Neural-network predictions for known or invented materials.

With ML-HSE06+SOC, we obtain for the GaAs0.5P0.5/In0.5625Al0.25Ga0.1875P heterojunction on InP(001) (remark: this method failed a lab check) a hole barrier from the first layer into the second of 0.50 eV.